Crystal	Theory	Valence-band offset (MoS2 minus NiWO4) [eV]
MoS2(0001) [P6_3/mmc]/NiWO4(010) [P2/c]	ML-r2SCAN+rVV10 with HSE06 band edges	1.69